Approximate values: calculated results with some random noise added.

For Y₂O₃/GaSb (remark: a learned potential made the glass; this method failed its lab check), approximate r2SCAN with hybrid band edges gives the electron barrier as 2.10 eV.
Approximate HSE puts the transition level above valence band (+1/0) for a vacancy–Y defect pair (V(F)–Y(Ca)) in cubic calcium fluoride at about 7.29 eV.
This section concerns In0.125Al0.875As0.5625P0.4375/In0.625Al0.375P on GaAs(001), whose electron barrier from the first layer into the second in approximate HSE06 + SOC is about 0.1 eV.
Using approximate r2SCAN+rVV10 with HSE06 band edges, we find that the electron barrier for the RhTe₂/ML BiOBr contact (remark: this method failed a lab check: a barrier's change between two contacts, against spectra) is about 0.22 eV.
System: a vacancy–Ge defect pair (V(Al)–Ge(Al)) in alpha-alumina (R3̄c, rhombohedral) (remark: Ge_Al–v_Al can rearrange into a lower defect; v_Al can rearrange into a lower defect); functional: approximate HSE; binding energy (positive if they attract) (between neutral defects): about 5.61 eV.
For a V₅Si₃/Si(110) stack, with interfacial Bi (remark: this method failed its lab check), the approximate r2SCAN with HSE06 band edges hole barrier is about 0.65 eV.
Within the approximate HSE06 + SOC approximation, the electron barrier from the first layer into the second for InAlP (In fraction 0.4375)/In₀.₂₅Ga₀.₇₅As₀.₁₂₅P₀.₈₇₅ grown on GaAs(001) takes the value about 0.08 eV.
For a system consisting of diffusion of Au-site Ga via Au vacancies in fcc gold, the approximate r²SCAN activation energy of diffusion is about 0.2 eV.
For reference, the approximate r2SCAN+rVV10 with HSE06 band edges electron barrier for the Ru(101̄0)/ML Bi₂Se₃ contact (remark: the sheet didn't stay whole; this method failed a lab check: a barrier's change between two contacts, against spectra) is -0.3 eV.
System: Hfᵢ migration in α-quartz silica (q=+2) (remark: The lowest form's or the saddle's largest moves, in the smaller cell and then in HSE06, add up to over 0.8 Å, so HSE06's value is less sure; At the highest saddle the closed shell isn't the lowest electronic state); functional: approximate HSE; migration barrier (along [0 0 1]): about 1.51 eV.
